Machine-learning estimates, not calculations

Calculations on Im-3m Na(100) on Pnnm OsSb2(110) with estimated r2SCAN+rVV10 (remark: this method failed a lab check: work of separation) yield a work per unit area to separate the interface into two free surfaces of 1.18 J m-2.

With estimated r2SCAN+rVV10, we obtain for VB$_{2}$(10-12) on top of Bi$_{2}$Te$_{2}$S(0001) (remark: this method failed a lab check: work of separation) a work per unit area to separate the interface into two free surfaces of 1.5 J m-2.

With estimated r2SCAN+rVV10, we obtain for Ba(110)/rutile-structured TiO$_{2}$(110) (remark: this method failed a lab check: a work of adhesion's change between two substrates) a reversible work per unit area to separate the interface into two free surfaces of 2.01 J m-2.

Calculations on I4/mmm WSi2(110) on I4/mmm Pr2O2Te(101) with estimated r2SCAN+rVV10 (remark: this method failed a lab check: work of separation) yield a work per unit area to separate the interface into two free surfaces of 1.05 J m-2.

Calculations on LaBi(100) on top of Pt$_{3}$Te$_{4}$(0001) with estimated r2SCAN+rVV10 yield a work per unit area to separate the interface into two free surfaces of 0.76 J m-2.

With estimated r2SCAN+rVV10, we obtain for Pb(001)/TiSi(110) (remark: this method has passed no lab check, and failed one on pairs that react) a reversible work per unit area to separate the interface into two free surfaces of 1.18 J m-2.

With estimated r2SCAN+rVV10, we obtain for Pt(111) on top of VP(10-10) a work per unit area to separate the interface into two free surfaces of 3.73 J m-2.

Calculations on BaSnO$_{3}$(110) on top of PrScO$_{3}$(100) with estimated r2SCAN+rVV10 yield a work per unit area to separate the interface into two free surfaces of 3.02 J m-2.